Output of a DFT surrogate for known or invented materials (not simulated directly).

We ran ML-r2SCAN on Na2Ca3(P2O7)2 (space group P-1) and found that its estimated hydrostatic deformation potential of the gap (dE_g/dlnV) is -5.1 eV. When the Cu₃Au(111)–ruthenium diboride-structured OsB₂(110) interface is calculated with ML-r2SCAN+rVV10 (remark: this method failed a lab check), the wetting angle is 19 degrees. We ran ML-r2SCAN on Rb₂PaP₂O₈ (space group P2₁, No. 4) and found that its longitudinal e_max is 0.2 C m⁻². When AuGa₄Ba₂Ge₃ (space group Cm, No. 8) is calculated with ML-r2SCAN, the largest principal plasma frequency is 4.2 eV.